crystal	functional	remark	hole barrier from the first layer into the second [eV]
interface of AlxGa1−xAs (x = 0.875) with AlAs0.8125P0.125Sb0.0625, pseudomorphic on GaAs(001)	ML-HSE06 with spin–orbit coupling	this method failed a lab check	-0.05
interface of Si1−xGex (x = 0.90625) with AlAs, pseudomorphic on GaAs(001)	ML-HSE06 with spin–orbit coupling	this method failed a lab check	1.18
MgS/In0.5625Al0.4375P on MgS0.5Se0.5(001)	ML-HSE06 with spin–orbit coupling	this method failed a lab check	-1.84
interface of In0.1875Al0.5Ga0.3125N with AlN, pseudomorphic on GaN(10−10)	ML-HSE06 with spin–orbit coupling	this method failed a lab check	0.46
interface of GaAs1−xPx (x = 0.125) with InxAl1−xAs (x = 0.5), pseudomorphic on In0.375Al0.625As(001)	ML-HSE06 with spin–orbit coupling	this method failed a lab check	0.36
In0.4375Ga0.5625As/In0.5Al0.125Ga0.375P on GaAs(001)	ML-HSE06 with spin–orbit coupling	this method failed a lab check	0.70
interface of Zn0.6875Mg0.3125Se0.8125Te0.1875 with InxAl1−xAs (x = 0.5625), pseudomorphic on InP(110)	ML-HSE06 with spin–orbit coupling	this method failed a lab check	-0.70
interface of AlxGa1−xN (x = 0.6875) with MgxZn1−xO (x = 0.3125), pseudomorphic on Al0.5Ga0.5N(10−10)	ML-HSE06 with spin–orbit coupling	this method failed a lab check	-0.33